{"formula": "diamond(110) with a VNi₂ overlayer", "xc": "ML-r²SCAN", "interfacial energy γ [J/m^2]": 3.48}
{"formula": "amorphous Ge₂₄Si₂₀Sb₁₁Se₄₅", "xc": "ML-r2SCAN+D3", "remark": "a learned potential made the glass", "formation energy per atom [eV per atom]": -0.13}
{"formula": "P4/nmm SnO(001) on Fm-3m Na2S(111)", "xc": "ML-r2SCAN+rVV10 with HSE06 band edges", "band offset VBM(SnO) − VBM(Na₂S) [eV]": 0.63}
{"formula": "Cs3InBSb3S12", "sg": "Immm", "xc": "ML-HSEsol", "predicted E_gap [eV]": 2.20}
{"formula": "Sr3In2O6", "sg": "Cmce", "xc": "ML-HSE06", "predicted E_gap [eV]": 2.89}
{"formula": "Rb3La3PuS8", "sg": "R-3m", "case": "(01-15) surface", "xc": "ML-r²SCAN", "DFT-r2SCAN adsorption energy of atomic fluorine [eV]": -0.73}
{"formula": "AgAsGe", "sg": "Pnma", "xc": "ML-r²SCAN", "remark": "without LO-TO splitting", "highest optical phonon frequency at Γ [cm^-1]": 262}
{"formula": "Rh2AlGe2", "sg": "P-3m1", "xc": "ML-r²SCAN", "B_0 [GPa]": 158}
{"formula": "double perovskite La₂NiIrO₆", "case": "(001) surface plane, from the bulk band edges", "xc": "ML-r²SCAN", "valence band maximum below the vacuum level [eV]": 3.20}
{"formula": "Na₃BO₃ (sodium orthoborate)", "sg": "Cmcm", "case": "O-site vacancy (V(O))", "xc": "ML-HSE06", "remark": "further charges may be stable", "(0/−) defect level above the top of the valence band [eV]": 5.18}
{"formula": "gallium antimonide/Al₀.₁₂₅Ga₀.₈₇₅As₀.₂₅Sb₀.₇₅ heterostructure grown on GaSb(001)", "xc": "ML-HSE06 with spin–orbit coupling", "remark": "this method failed a lab check", "band offset CBM(Al₀.₁₂₅Ga₀.₈₇₅As₀.₂₅Sb₀.₇₅) − CBM(GaSb) [eV]": -0.18}
{"formula": "NbNi/amorphous zirconia stack, with 2 O/nm² at the interface", "xc": "ML-r²SCAN", "remark": "a learned potential made the glass; this method failed a lab check", "effective work function of the metal on the dielectric [eV]": 3.98}
{"formula": "Ti11Mo5N15", "sg": "I4mm", "xc": "ML-r²SCAN", "B_0 [GPa]": 307}
{"formula": "C₁₃H₁₀BrZn₃", "sg": "P2₁", "xc": "ML-r2SCAN+rVV10", "effective mass of a hole (m*_h) [m0]": 4.8}
{"formula": "BaNdZn3GaO7", "sg": "P63mc", "xc": "ML-r2SCANh", "high-frequency relative permittivity": 3.65}
{"formula": "Cu₂Al₂TeS₃", "sg": "C2", "case": "F substitutional on S (F(S))", "xc": "ML-r2SCAN with HSE06 band edges", "remark": "further charges may be stable", "(0/−) defect level above the top of the valence band [eV]": 1.76}
{"formula": "platinum(110)/single-layer lead iodide", "xc": "ML-r2SCAN+rVV10", "rigid work of separation [J/m^2]": 1.36}
{"formula": "Zr₂Ni₆Al", "sg": "P3̄m1", "xc": "ML-r²SCAN", "Drude plasma frequency [eV]": 3.52}
{"formula": "Y₄Tm₂Ta₂O₁₅", "sg": "Cm", "xc": "ML-r²SCAN", "average electron effective mass [m0]": 4.6}
{"formula": "cadmium fluoride (111)–copper(001) interface", "xc": "ML-r2SCAN+rVV10", "remark": "this method failed a lab check", "interfacial work of separation [J/m^2]": 0.85}
{"formula": "Ho₃BiS₆", "sg": "Ia3̄", "case": "(111) surface plane", "xc": "ML-r²SCAN", "remark": "4f levels left out", "valence band maximum below the vacuum level [eV]": 5.84}
{"formula": "Na₃InP₂", "sg": "Cmce", "case": "(221) surface plane", "xc": "ML-r²SCAN", "valence band maximum below the vacuum level [eV]": 3.25}
{"formula": "Sb₁₀O₁₂(SO₄)₃", "sg": "C2", "xc": "ML-r²SCAN", "high-frequency relative permittivity": 4.06}
{"formula": "Bi₂TeS₅", "sg": "Pmmn", "xc": "ML-r2SCAN+rVV10", "predicted E_gap [eV]": 0.84}